Read every value below as a machine-learned estimate of what the stated method would give, not as a calculation or measurement. Some random noise has been added.

For C on O's site next to interstitial Cu in Cu2O (Pn-3m), the binding energy of the complex (energy cost of separating the pair) for neutral defects at the ML-estimated HSE level of theory is 2.28 eV.
Turning to YCu2 (relaxed from COD 2310298) on SiGe(100) with the Pd interstitial at the interface (remark: an idealized interface), the ML-estimated r²SCAN interfacial segregation energy (energy at the preferred interface site, taking the semiconductor interior as zero) amounts to -2.4 eV.
Method: ML-estimated r²SCAN; property: segregation energy (energy change on moving the dopant from inside the semiconductor to its most stable interface site); structure: Sb on the Si sublattice at the interface of Pd2Si on SiGe(110) (remark: an idealized interface); value: -1.2 eV.
The ML-estimated HSE prediction for the incremental binding energy (separate cluster and interstitial minus the combined complex, all neutral) of an extra Ti atom between lattice sites added to a vacancy whose nearest neighbours include one Ge in Si-I is 3.5 eV.
For a single In atom replacing Si placed at the Ti2Cu3 (relaxed from COD 1525232)-on-Si(110) interface (remark: an idealized interface), the ML-estimated r²SCAN interface segregation energy is -1.6 eV.
For a layer of Cr(110) on a substrate of FeB-structured TiB(210) with 3.8 atoms of S per square nanometre sandwiched between them (remark: not checked against measurements), the relaxed work of separation (impurity left on the energetically preferred surface) expected from ML-estimated r²SCAN is about 3.2 J/m2.
With exchange and correlation described by ML-estimated r²SCAN, the bulk-to-interface transfer energy (dopant energy at the best interface site minus that in the semiconductor) for Ta at an interstitial site at the interface of Ge(111) with an overlayer of W (remark: an idealized interface) is about -3.5 eV.
The entry for the interface between TiN(001) and Zr-ended aluminium diboride-structured ZrB2(0001) containing 0.23 ML of B (remark: not checked against measurements) records the ML-estimated r²SCAN impurity-modified work of separation as about 2.8 J/m2.
ML-estimated r²SCAN+rVV10 interfacial work of separation (both surfaces relaxed, impurity retained by the one that binds it more strongly) for Sn(100) on lithiophosphate-structured Li3PO4(110) with 12.2 Cl atoms per square nanometre where the two meet (remark: this method failed a lab check: a work of adhesion's change between two substrates): 0.3 J/m2.
Next is rhombohedral perovskite-structured LaAlO3(10-10) coated with CuAu(101), with 2.1e14 atoms/cm² of N at the boundary (remark: not checked against measurements), where ML-estimated r²SCAN puts the work of adhesion (energy per area to part the interface into relaxed surfaces, leaving the impurity where the energy is lower) at about 0.5 J/m2.
In this work, the relaxed interfacial work of separation for the In(101)/Al-ended 211 MAX-structured Ta2AlC(0001) interface after the addition of C at 0.20 monolayer coverage (remark: not checked against measurements) at the ML-estimated r²SCAN level is 0.84 J/m2.
Next is CoAl(110) on rock salt-structured MgO(001) with B at 1/3 monolayer coverage where the two meet (remark: this method failed a lab check: a work of adhesion's change between two substrates), where ML-estimated r²SCAN+rVV10 puts the relaxed work of separation (impurity left on the energetically preferred surface) at 1.8 J/m2.
Within the ML-estimated r²SCAN approximation, the segregation energy (negative when the best interface site is more stable than a site inside the semiconductor) for one In atom in place of a host Ge atom at the interface that Ge(110) forms with Re (hcp) (remark: an idealized interface) takes the value -0.7 eV.
Modelling Ta at an interstitial site at the plane of contact between NbGa3 (relaxed from COD 8107412) and SiGe(100) (remark: an idealized interface) with ML-estimated r²SCAN, one finds that the interfacial dopant segregation energy is about -2.94 eV.
